Estimated by a model fitted to DFT

Within ML-r²SCAN+rVV10, 2H delafossite silver aluminate (10-10) with a ReO3-type uranium trioxide (110) overlayer is found to have a W_sep of 0.6 J/m².